Estimates, from a fitted model

ML-estimated enthalpy of formation [eV per atom]:
HoO3Rh: -2.51
FORh: -1.30
As6BaO24Zr4: -2.43
yttrium sesquitelluride (Y2Te3): -1.61
Gd3Mn4: -0.13
Br6Cs2KLa [#225]: -2.18
Br3HgRb: -1.19
GaKS4: -0.85
CuTiF6: -2.95
AsBr3Ce2Cl3Ru: -1.82
praseodymium titanate (Pr2Ti2O7): -3.62
Cd0.92Sr0.08O: -1.45
AgCl5Pd: -0.51
Ag3F15Li2Ta2: -2.76
ClISe: -0.17
Al7Fe5Tb: -0.35
Cu1.92O0.9N0.171F0.009: -0.43
CoF6O9Rb9Si3: -2.70
Cu2Y5: -0.17
Bi3Ca5: -0.94
CoO5Zr2 [#63]: -3.12
Gd7Rh3: -0.58
La2N: -1.07
Cl6GdNaRb2: -2.43